# Machine-learning estimates for possibly hypothetical materials (not calculations)

With ML-r2SCAN meta-GGA, we obtain for a (118) slab of HfAlAu2 [I4/mmm] a H adsorption energy (r2SCAN) of -0.42 eV.

With ML-r2SCAN meta-GGA, we obtain for Sr4PtN [C2/c] a room-temperature resistivity of 44.0 μΩ-cm.

With an ML model of a dielectric-dependent hybrid + SOC, we obtain for the AgNbO3/KTaO3 heterojunction on a (001) KNbO3 substrate (remark: this method failed a lab check) a CBO (KTaO3 − AgNbO3) of 0.65 eV.

Calculations on VTe2/monolayer GaSe with ML-r2SCAN+rVV10 yield an unrelaxed work of separation W_sep of 0.25 J m-2.